Surrogate-model predictions

With ML-HSE06, we obtain for one Sc atom in place of a host Hf atom in the first coordination shell of Se at a site normally held by O in polar orthorhombic HfO2 (remark: shallow levels aren't counted) a +5/+3 transition level relative to the CBM (downward) of 5.22 eV.